Surrogate-model predictions

crystal	symmetry	case	theory	binding energy of the complex for EF at midgap (> 0 is attractive) [eV]
HfO2	Pca21	S on O's site next to Y on Hf's site	estimated HSE	0.09